Machine-learning estimates, not calculations

With estimated HSE, we obtain for P on N's site next to interstitial Cr in wurtzite GaN (P63mc) (remark: shallow levels aren't counted) a (+2/+1) level relative to the valence band maximum of 1.75 eV. With surrogate HSE, we obtain for the N(i)–Va(O) pair in m-hafnium oxide (remark: shallow levels aren't counted) a (+1/-1) level relative to the valence band maximum of 3.05 eV.